Values estimated by a neural network for known or invented materials:

With ML-r2SCAN, we obtain for B6 Co2 Nb1 (No. 71) an estimated energy band gap of 0.0 eV.
With an ML model of the study of adsorption in HSE06+D4 (starting from r2SCAN's structures), we obtain for the (001) facet of Mn1 O2 (No. 62) a hydrogen adsorption energy E_ads at the HSE06-D4 level of -2.2 eV.
Calculations on Ba3Sc3Ti2Ga2Ni5O30 (P21/m) with ML-r2SCAN+U yield a valence-band hole effective mass of 8 mₑ.
Calculations on amorphous ZnO-SiO2-ZrO2 (molar ratio 57:26:17) with ML-r2SCAN+rVV10 (remark: a learned potential made the glass) yield a formation energy E_f of -2.4 eV per atom.
With ML-PBEsol, we obtain for the (100) surface of LaPdSi (P213) a surface energy of 1.3 J m⁻².
Calculations on monolayer h-BN on HfTe2 with ML-r2SCAN+rVV10 yield an unrelaxed work of adhesion of 0.2 J m⁻².
Calculations on amorphous SiO2-doped GeO2 (20 mol% SiO2) with ML-r2SCAN+rVV10 (remark: a learned potential made the glass) yield a modulus of elasticity in tension of 47 GPa.
Calculations on the cubic Na (100)/ScInP2 (001) [P-4m2] [zincblende (100)] interface with ML-r2SCAN+rVV10 (remark: this method failed a lab check) yield a work of interfacial separation of 1.1 J m⁻².
With ML-r2SCAN, we obtain for N solute in W at 900 K a grain boundary segregation free energy of -2.8 eV.
Calculations on a Se_Sr center in Ag2 Na4 Se12 Si3 Sr3 (No. 121) with ML-r2SCAN+rVV10 with HSE06 band edges (remark: further charges may be stable) yield a (0/-1) defect level above the top of the valence band of 1.1 eV.
With ML-r2SCAN+rVV10, we obtain for amorphous C79Nb10N6H5 (3.173 g/cc) (remark: a learned potential made the glass) a formation energy E_f of 0.5 eV per atom.
Calculations on Cu3Au (111)/BeAl2O4 (101) (olivine type) with ML-r2SCAN+rVV10 with HSE06 band edges yield a barrier height Φ_Bn of 4.8 eV.